Estimated by a model fitted to DFT

formula, symmetry, case, functional, migration barrier [eV]
α-quartz silicon(IV) oxide, -, "V_O-mediated As_O diffusion, singly negative", ML-DFT-r2SCAN, 4.64
β-gallium sesquioxide, -, "Sn_i migration, net charge 0", ML-estimated DFT-r2SCAN, 0.58
diamond-cubic elemental silicon, -, "Ga_i migration, net charge 0", ML-estimated DFT-r2SCAN, 1.07
zincblende boron monoarsenide, -, "Ta_i migration, doubly positive", estimated DFT-r2SCAN, 2.82
α-quartz germanium(IV) oxide, -, "C_i migration, doubly negative", estimated DFT-r2SCAN, 1.75
zincblende boron nitride, -, "La_i migration, triply positive", ML-predicted DFT-HSE06, 3.5
zincblende gallium(III) antimonide, -, "Ti_i migration, singly positive", estimated DFT-r2SCAN, 1.32
ZnTe, F-43m, "W migration by the interstitial mechanism, zinc-blende, charge 0", ML-estimated DFT-HSE06, 0.92